Machine-learning estimates, not calculations

formula & theory & remark & result \\
\hline
film of Sc (0001) on molybdenum disilicide-structured MoSi2 (110) & estimated r2SCAN+rVV10 & this method has passed no lab check, and failed one on pairs that react & reversible work per unit area to separate the interface into two free surfaces 3.49 J m⁻² \\
tetragonal CdZnTe2 (100) [zincblende (110)]/cubic LuNiSb (110) interface & estimated r2SCAN+rVV10 & - & work per unit area to separate the interface into two free surfaces 1.68 J m⁻² \\
orthorhombic Nb2C (201)/cubic Pb (111) interface & estimated r2SCAN+rVV10 & - & work per unit area to separate the interface into two free surfaces 2.37 J m⁻² \\
orthorhombic TaNi3 (001)/orthorhombic YGe3 (001) interface & estimated r2SCAN+rVV10 & - & work per unit area to separate the interface into two free surfaces 3.27 J m⁻² \\
film of AgMg (110) on TaN-terminated TaN (10−11) (tungsten carbide type) & estimated r2SCAN+rVV10 & this method has passed no lab check, and failed one on pairs that react & reversible work per unit area to separate the interface into two free surfaces 2.39 J m⁻² \\
hexagonal WC (11-20)/cubic Ba2MgWO6 (111) interface & estimated r2SCAN+rVV10 & this method failed a lab check: work of separation & work per unit area to separate the interface into two free surfaces 2.29 J m⁻² \\
R-3m Sr3P2O8(01-12) on I-42m NiSi3P4(102) & estimated r2SCAN+rVV10 & - & work per unit area to separate the interface into two free surfaces 0.85 J m⁻² \\
tetragonal SrNb4O6 (001)/cubic Rb2Se (111) interface & estimated r2SCAN+rVV10 & this method failed a lab check: work of separation & work per unit area to separate the interface into two free surfaces 0.39 J m⁻² \\
cubic V3Si (110)/cubic Ca (100) interface & estimated r2SCAN+rVV10 & - & work per unit area to separate the interface into two free surfaces 2.24 J m⁻² \\
P63/mmc La(0001) on P3121 IrGe4(10-11) & estimated r2SCAN+rVV10 & - & work per unit area to separate the interface into two free surfaces 2.87 J m⁻² \\
Pmn21 Cu2ZnSiS4(010) on R-3m CaCN2(11-20) & estimated r2SCAN+rVV10 & - & work per unit area to separate the interface into two free surfaces 0.5 J m⁻² \\
R-3m RbSmO2(0001) on I41/amd GdVO4(100) & estimated r2SCAN+rVV10 & - & work per unit area to separate the interface into two free surfaces 0.52 J m⁻² \\
cubic Pd (110)/orthorhombic KO (110) interface & estimated r2SCAN+rVV10 & this method failed a lab check: work of separation & work per unit area to separate the interface into two free surfaces 1.21 J m⁻² \\
Fm-3m Yb(111) on F-43m AlP(111)A & estimated r2SCAN+rVV10 & this method failed a lab check: work of separation & work per unit area to separate the interface into two free surfaces 1.78 J m⁻² \\
orthorhombic FeAl3Si2 (001)/tetragonal AuBr (001) interface & estimated r2SCAN+rVV10 & this method failed a lab check: work of separation & work per unit area to separate the interface into two free surfaces 1.6 J m⁻² \\
Pnma Co2Si(101) on P63/mmc Ho(10-10) & estimated r2SCAN+rVV10 & - & work per unit area to separate the interface into two free surfaces 4.05 J m⁻² \\
orthorhombic YGe (001)/hexagonal Zr2InN (0001) interface & estimated r2SCAN+rVV10 & - & work per unit area to separate the interface into two free surfaces 2.7 J m⁻² \\
P42/mnm SnO2(100) on R-3m Sr2NI(10-11) & estimated r2SCAN+rVV10 & - & work per unit area to separate the interface into two free surfaces 1 J m⁻² \\
tetragonal TaO2 (100)/orthorhombic CsCuO (100) interface & estimated r2SCAN+rVV10 & this method failed a lab check: work of separation & work per unit area to separate the interface into two free surfaces 0.61 J m⁻² \\
tetragonal K2UO4 (001)/cubic YPtSb (100) interface & estimated r2SCAN+rVV10 & - & work per unit area to separate the interface into two free surfaces 0.42 J m⁻² \\
cubic AuZn (110)/rhombohedral RbDyO2 (10-14) interface & estimated r2SCAN+rVV10 & this method failed a lab check: work of separation & work per unit area to separate the interface into two free surfaces 0.89 J m⁻² \\
cubic Ac (110)/rhombohedral CuAlO2 (01-12) interface & estimated r2SCAN+rVV10 & this method failed a lab check: work of separation & work per unit area to separate the interface into two free surfaces 1.02 J m⁻² \\
rhombohedral NaScO2 (0001)/hexagonal K3Bi (10-10) interface & estimated r2SCAN+rVV10 & - & work per unit area to separate the interface into two free surfaces 0.98 J m⁻² \\
cubic V (100)/monoclinic Ga2O3 (100) interface & estimated r2SCAN+rVV10 & this method failed a lab check: work of separation & work per unit area to separate the interface into two free surfaces 2.67 J m⁻² \\